Machine-learning estimates, not calculations

{"compound": "zinc-blende AlAs", "system": "Si on Al moving with a neighbouring V_Al in the -2 charge state", "method": "ML-HSE06", "migration barrier [eV]": 2.43}
{"compound": "TaC", "space_group": "Fm-3m", "system": "Pt migration by the vacancy mechanism, rock-salt, on Ta's site, paired with a vacancy of Ta", "method": "ML-predicted r2SCAN", "activation energy for migration [eV]": 4.53}
{"compound": "SiC", "space_group": "P63mc", "system": "Co interstitial with charge +2, 4H", "method": "ML-predicted HSE06", "long-range migration barrier [eV]": 2.53}
{"compound": "ZnS", "space_group": "F-43m", "system": "interstitial Co atoms, q = +1, zinc-blende", "method": "surrogate r2SCAN", "long-range migration barrier [eV]": 0.53}
{"compound": "SnO", "system": "mobile interstitial Co with charge 0, tetragonal", "method": "estimated HSE06", "hopping barrier for long-range diffusion [eV]": 0.46}
{"compound": "ZrSiO4", "space_group": "I41/amd", "system": "Ca in interstitial configuration in the +2 charge state, zircon-type", "method": "estimated r2SCAN", "rate-limiting migration barrier [eV]": 0.25}
{"compound": "CaF2", "space_group": "Fm-3m", "system": "Ga migration by the interstitial mechanism, fluorite-type, charge -1", "method": "surrogate r2SCAN", "migration barrier [eV]": 0.78}
{"compound": "GaP", "space_group": "F-43m", "system": "interstitial Sr carrying total charge +2, zinc-blende", "method": "ML-estimated r2SCAN", "kinetic barrier to long-range diffusion [eV]": 1.5}
{"compound": "MgO", "system": "B on interstitial sites carrying total charge +1, rock-salt", "method": "ML-predicted r2SCAN", "activation energy for migration [eV]": 1.68}
{"compound": "BN", "system": "Ge_i carrying total charge +2, zinc-blende", "method": "ML-predicted r2SCAN", "migration barrier [eV]": 2.8}
{"compound": "wurtzite BeO", "system": "N on interstitial sites, q = +3", "method": "ML-r2SCAN", "migration barrier [eV]": 2.18}
{"compound": "rock-salt TiC", "system": "Cr on C moving with a neighbouring V_C", "method": "ML-predicted r2SCAN", "activation energy for migration [eV]": 4.59}
{"compound": "W", "system": "Re_W-V_W pair, bcc", "method": "ML-predicted r2SCAN", "migration barrier [eV]": 2.04}
{"compound": "ZnSe", "system": "As_Se + V_Se complex [+1], zinc-blende", "method": "ML-predicted HSE06", "migration barrier [eV]": 1.75}
{"compound": "fluorite-type NiSi2", "system": "Hf_Si–V_Si complex", "method": "estimated r2SCAN", "migration energy [eV]": 1.89}
{"compound": "HfO2", "space_group": "P21/c", "system": "interstitial N diffusion, monoclinic, charge -3", "method": "ML-estimated r2SCAN", "hopping barrier for long-range diffusion [eV]": 2.28}
{"compound": "WC-type TaN", "system": "Pd_N + V_N complex", "method": "ML-estimated r2SCAN", "migration enthalpy [eV]": 4.9}
{"compound": "bixbyite In2O3", "system": "diffusing H interstitials with charge -1", "method": "estimated r2SCAN", "kinetic barrier to long-range diffusion [eV]": 1.33}
{"compound": "CdTe", "system": "+2 state of the interstitial Ge atom, zinc-blende", "method": "surrogate HSE06", "energy barrier for diffusion (excluding formation) [eV]": 0.85}
{"compound": "Sc2O3", "space_group": "Ia-3", "system": "interstitial iron diffusion, bixbyite, charge 0", "method": "ML-estimated HSE06", "diffusion barrier [eV]": 0.93}
{"compound": "YF3", "space_group": "Pnma", "system": "Pt(i) in the 0 charge state, orthorhombic", "method": "surrogate r2SCAN", "activation energy for migration [eV]": 1.17}
{"compound": "YOF", "space_group": "R-3m", "system": "interstitial Nb diffusion, rhombohedral, charge +3", "method": "estimated r2SCAN", "migration barrier [eV]": 1.77}
{"compound": "ZnO", "space_group": "P63mc", "system": "F on interstitial sites, q = +1, wurtzite", "method": "estimated r2SCAN", "migration enthalpy [eV]": 1.36}
{"compound": "Y2O3", "space_group": "Ia-3", "system": "migration of interstitial As, bixbyite, charge +1", "method": "ML-r2SCAN", "rate-limiting migration barrier [eV]": 1.06}
{"compound": "tetragonal ZrO2", "system": "interstitial Ge in the 0 charge state", "method": "estimated HSE06", "energy barrier for diffusion (excluding formation) [eV]": 1.27}
{"compound": "Ga2O3", "space_group": "C2/m", "system": "Re migration by the interstitial mechanism, β-phase, charge +1", "method": "ML-predicted HSE06", "migration barrier [eV]": 1.56}
{"compound": "LiTaO3", "space_group": "R3c", "system": "Si migration by the interstitial mechanism, rhombohedral, charge +4", "method": "surrogate HSE06", "migration energy [eV]": 2.78}
{"compound": "MoS2", "space_group": "P63/mmc", "system": "H migration by the interstitial mechanism, bulk 2H, charge -1", "method": "ML-estimated r2SCAN", "hopping barrier for long-range diffusion [eV]": 0.77}
{"compound": "garnet Y3Al5O12", "system": "S(i) in the +2 charge state", "method": "surrogate r2SCAN", "long-range migration barrier [eV]": 1.24}
{"compound": "GeO2", "space_group": "P3121", "system": "Mn migration by the interstitial mechanism, α-quartz, charge +4", "method": "surrogate r2SCAN", "kinetic barrier to long-range diffusion [eV]": 0.84}
{"compound": "SnO2", "space_group": "P42/mnm", "system": "Fe migration by the interstitial mechanism, rutile, charge +1", "method": "estimated r2SCAN", "hopping barrier for long-range diffusion [eV]": 0.23}
{"compound": "La2O3", "space_group": "P-3m1", "system": "Se migration by the vacancy mechanism, hexagonal, on O's site, paired with a vacancy of O, charge +2", "method": "surrogate r2SCAN", "migration energy [eV]": 1.9}